PtSe in P42/mmc
functional: ML-DFT-r2SCAN
static dielectric constant: 15.8

C16H14FeN6Au4 in P-1
functional: ML-r2SCAN+rVV10 and HSE06
static dielectric constant: 4.58